Estimated by a model fitted to DFT

{"compound": "Ir (001) deposited on MoN-terminated MoN (112̄0)", "method": "surrogate r2SCAN+rVV10", "remark": "this method has passed no lab check, and failed one on pairs that react", "separation work [J/m²]": 4.43}
{"compound": "SrIn₂P₂ (101̄0) [P6₃/mmc] on a TlBiS₂ (101̄4) [R3̄m] substrate", "method": "surrogate r2SCAN+rVV10", "ideal work of separation (W_sep) [J/m²]": 0.64}
{"compound": "Nb (110) [Im3̄m] on a NbPd₃ (101) [I4/mmm] substrate", "method": "surrogate r2SCAN+rVV10", "ideal work of separation (W_sep) [J/m²]": 4.17}
{"compound": "YSe (100) [Fm3̄m] on a Nb₃B₄ (001) [Immm] substrate", "method": "surrogate r2SCAN+rVV10", "ideal work of separation (W_sep) [J/m²]": 1.91}
{"compound": "P6/mmm YCu5(10-10) on P63/mmc Ti2GaN(0001)", "method": "surrogate r2SCAN+rVV10", "ideal work of separation (W_sep) [J/m²]": 3.66}
{"compound": "AcH₂ (111) [Fm3̄m] on a ZrTe₂ (0001) [P3̄m1] substrate", "method": "surrogate r2SCAN+rVV10", "ideal work of separation (W_sep) [J/m²]": 1.52}
{"compound": "TiGe₂ (111) [Fddd] on an YSe (100) [Fm3̄m] substrate", "method": "surrogate r2SCAN+rVV10", "ideal work of separation (W_sep) [J/m²]": 1.37}
{"compound": "Ru (101̄0) [P6₃/mmc] on a Sb₂Se₃ (100) [Pnma] substrate", "method": "surrogate r2SCAN+rVV10", "remark": "this method failed a lab check: work of separation", "ideal work of separation (W_sep) [J/m²]": 2.43}
{"compound": "YRh₂ (100) [Fd3̄m] on a Bi₂Ru₂O₇ (100) [Fd3̄m] substrate", "method": "surrogate r2SCAN+rVV10", "ideal work of separation (W_sep) [J/m²]": 4.69}
{"compound": "ZrTe (112̄0) [P6̄m2] on a KLaO₂ (0001) [R3̄m] substrate", "method": "surrogate r2SCAN+rVV10", "remark": "this method failed a lab check: work of separation", "ideal work of separation (W_sep) [J/m²]": 0.31}
{"compound": "Fm-3m Au(111) on Pm-3m Ti3AlC(111)", "method": "surrogate r2SCAN+rVV10", "ideal work of separation (W_sep) [J/m²]": 4.13}
{"compound": "CsF (100) [Fm3̄m] on a RuTe₂ (100) [Pa3̄] substrate", "method": "surrogate r2SCAN+rVV10", "ideal work of separation (W_sep) [J/m²]": 0.25}
{"compound": "R-3m Ba3Nb2O8(0001) on Cmcm TlI(010)", "method": "surrogate r2SCAN+rVV10", "ideal work of separation (W_sep) [J/m²]": 0.53}
{"compound": "TaO₂ (100) [P4₂/mnm] on a LiZnN (100) [F4̄3m] substrate", "method": "surrogate r2SCAN+rVV10", "remark": "this method failed a lab check: work of separation", "ideal work of separation (W_sep) [J/m²]": 0.95}
{"compound": "Sn (101) [I4₁/amd] on an AgGaS₂ (103) [I4̄2d] substrate", "method": "surrogate r2SCAN+rVV10", "remark": "this method failed a lab check: work of separation", "ideal work of separation (W_sep) [J/m²]": 0.86}
{"compound": "NbGe₂ (0001) [P6₂22] on a TiAl (101) [P4/mmm] substrate", "method": "surrogate r2SCAN+rVV10", "ideal work of separation (W_sep) [J/m²]": 3.92}
{"compound": "Im-3m Li(110) on P63mc ZnS(10-10) [4H polytype]", "method": "surrogate r2SCAN+rVV10", "remark": "this method failed a lab check: work of separation", "ideal work of separation (W_sep) [J/m²]": 1.33}
{"compound": "ScAl₃ (110) [Pm3̄m] on a CuInSe₂ (110) [I4̄2d] substrate", "method": "surrogate r2SCAN+rVV10", "remark": "this method failed a lab check: work of separation", "ideal work of separation (W_sep) [J/m²]": 1.64}
{"compound": "P63/mmc Re(10-10) on Fm-3m Pd(110)", "method": "surrogate r2SCAN+rVV10", "ideal work of separation (W_sep) [J/m²]": 4.36}
{"compound": "Cu (100) [Fm3̄m] on a BaHfN₂ (001) [P4/nmm] substrate", "method": "surrogate r2SCAN+rVV10", "remark": "this method failed a lab check: work of separation", "ideal work of separation (W_sep) [J/m²]": 0.97}
{"compound": "Nb₅Ge₃ (110) [I4/mcm] on a Zr₃GeO₈ (001) [I4̄2m] substrate", "method": "surrogate r2SCAN+rVV10", "remark": "this method failed a lab check: work of separation", "ideal work of separation (W_sep) [J/m²]": 2.44}
{"compound": "K (110) deposited on NaF (001)", "method": "surrogate r2SCAN+rVV10", "remark": "this method failed a lab check: a work of adhesion's change between two substrates", "separation work [J/m²]": 0.21}
{"compound": "CuZn (110) deposited on HfN (110)", "method": "surrogate r2SCAN+rVV10", "remark": "this method has passed no lab check, and failed one on pairs that react", "separation work [J/m²]": 2.76}
{"compound": "CrB₄ (101) [Pnnm] on a Cu₃Au (100) [Pm3̄m] substrate", "method": "surrogate r2SCAN+rVV10", "ideal work of separation (W_sep) [J/m²]": 3.79}
{"compound": "AgMg (110) deposited on ReO₃ (110)", "method": "surrogate r2SCAN+rVV10", "remark": "this method has passed no lab check, and failed one on pairs that react", "separation work [J/m²]": 1.57}
{"compound": "GeS (100) [Pnma] on a C (110) [Fd3̄m] substrate", "method": "surrogate r2SCAN+rVV10", "ideal work of separation (W_sep) [J/m²]": 2.04}
{"compound": "I4/mcm Fe2B(001) on P4/mbm Hf3Ge2(100)", "method": "surrogate r2SCAN+rVV10", "ideal work of separation (W_sep) [J/m²]": 4.12}
{"compound": "NbPd₃ (112) [I4/mmm] on a LaAlO₃ (112̄0) [R3̄c] substrate", "method": "surrogate r2SCAN+rVV10", "remark": "this method failed a lab check: work of separation", "ideal work of separation (W_sep) [J/m²]": 1.66}
{"compound": "Ta (100) [Im3̄m] on a NbP (101) [I4₁md] substrate", "method": "surrogate r2SCAN+rVV10", "ideal work of separation (W_sep) [J/m²]": 4.6}
{"compound": "Ni₃Ge (100) [Pm3̄m] on an Ir₂P (100) [Fm3̄m] substrate", "method": "surrogate r2SCAN+rVV10", "ideal work of separation (W_sep) [J/m²]": 5.47}
{"compound": "Zr₂Ni (110) [I4/mcm] on a HfB₁₂ (111) [Fm3̄m] substrate", "method": "surrogate r2SCAN+rVV10", "ideal work of separation (W_sep) [J/m²]": 6.94}
{"compound": "CoPt (101) [P4/mmm] on a Ta (110) [Im3̄m] substrate", "method": "surrogate r2SCAN+rVV10", "ideal work of separation (W_sep) [J/m²]": 5.32}